Output of a DFT surrogate (not first-principles results).

With ML-r²SCAN on a learned potential's paths, we obtain for migration of the B vacancy in rhombohedral RhB (R$\bar{3}$c, #167) (path: the easiest) an activation energy for migration of 1.10 eV. With ML-r²SCAN+rVV10, we obtain for CuZn(110) on Ta$_2$C(01$\bar{1}$2) (anti-CdI2 type) (remark: this method failed a lab check) a separation work of 3.26 J m-2. With ML-HSE06+D3, we obtain for Sn3SiS8 (P-3m1) an estimated bandgap energy of 1.97 eV. Calculations on tetragonal CaK$_2$P$_4$O$_{12}$ (I$\bar{4}$, #82) with ML-r²SCAN+U yield an estimated bandgap energy of 6.42 eV. With ML-r²SCAN, we obtain for orthorhombic Mo$_3$Ir$_2$O$_{12}$ (Cmm2, #35) a formation enthalpy of -1.61 eV atom⁻¹. With ML-r²SCAN+rVV10, we obtain for TaB(001) (Cmcm) on a V$_3$S(110) (I$\bar{4}$2m) substrate (remark: this method failed a lab check) an ideal work of separation (W$_{sep}$) of 4.41 J m-2. Calculations on monoclinic Sr$_6$In$_7$Sb$_3$Pd$_3$ (Pm, #6) with ML-HSE06 yield an estimated bandgap energy of 0.00 eV. With ML-HSE06, we obtain for triclinic Cs$_2$In$_2$Te$_6$O$_{16}$ (P$\bar{1}$, #2) an estimated bandgap energy of 4.50 eV. With ML-r²SCAN+rVV10 with HSE06 band edges, we obtain for interstitial Mg in tetragonal Ba$_4$As$_2$O (I4mm, #107) (in the growth environment that most promotes this defect) (remark: further charges may be stable) a formation energy with the Fermi level at midgap of 0.49 eV. Calculations on Sc8SiSe4Te3 (R-3m) with ML-r²SCAN yield a bulk modulus B of 76 GPa. With ML-r²SCAN+rVV10 with HSE06 band edges, we obtain for a Ti$_5$Si$_4$(100) (P4$_1$2$_1$2) contact on HgCdTe$_2$(112) (P$\bar{4}$m2) [zincblende (110)] (remark: this method failed a lab check) an n-type Schottky barrier of -0.30 eV. With ML-HSE06, we obtain for (C2F4)5(C2IF3) (P1) an estimated bandgap energy of 5.30 eV. Calculations on Br replacing S in monoclinic B$_{16}$Se$_{15}$S (Cm, #8) (in the growth environment that most promotes this defect) with ML-r²SCAN+rVV10 with HSE06 band edges (remark: further charges may be stable) yield a formation energy with the Fermi level at midgap of 2.63 eV. Calculations on hexagonal Ga$_2$Ti$_6$P (P$\bar{6}$2m, #189) with ML-r²SCAN yield an elastic shear modulus of 83 GPa. Calculations on monoclinic SnCdCu$_2$Se$_2$S$_2$ (C2, #5) with ML-r²SCAN (remark: without LO-TO splitting) yield an ω$_{max}$(Γ) of 317 cm^-1. Calculations on Au(111) on LiGaO2(100) (β-NaFeO2 structure) with ML-r²SCAN+rVV10 with HSE06 band edges yield an n-type Schottky barrier of 2.41 eV. With ML-HSE06, we obtain for a Ca self-interstitial in hexagonal CaTe (P6$_3$mc, #186) (remark: further charges may be stable) a trap level E$_t$ − E$_v$ (+/0) of 3.01 eV. With ML-HSE06, we obtain for trigonal HfCaTeO$_6$ (P$\bar{3}$1c, #163) an electronic dielectric constant of 3.33. With an ML model of a dielectric-dependent hybrid with spin–orbit coupling, we obtain for BiInO3/Sr0.5Pb0.5Sn0.5Ti0.5O3 on CaZr0.75Hf0.25O3(001) (remark: this method failed a lab check) a valence band lineup (BiInO$_3$ measured from Sr$_{0.5}$Pb$_{0.5}$Sn$_{0.5}$Ti$_{0.5}$O$_3$) of 0.11 eV. Calculations on trigonal HgCr$_2$Li$_2$GeSe$_{10}$ (P3m1, #156) with ML-r²SCAN+rVV10 yield an estimated bandgap energy of 0.00 eV. Calculations on CsLaFe5C2O14 (P1, triclinic) with ML-r²SCAN yield an estimated bandgap energy of 0.69 eV. With ML-r²SCAN with HSE06 band edges, we obtain for an ErSb contact to GaN(0001) (remark: this method failed a lab check; 4f levels left out) an n-type Schottky barrier of 0.73 eV. With ML-r²SCAN, we obtain for orthorhombic AlInBa$_2$Te$_5$ (Cmc2$_1$, #36) an optical dielectric constant calculated with r2SCAN of 7.62. Calculations on interstitial Li in triclinic In$_2$ZnTeSe$_3$ (P1, #1) (in the growth environment that most promotes this defect) with ML-r²SCAN+rVV10 with HSE06 band edges (remark: further charges may be stable) yield a formation energy with the Fermi level at midgap of 0.16 eV.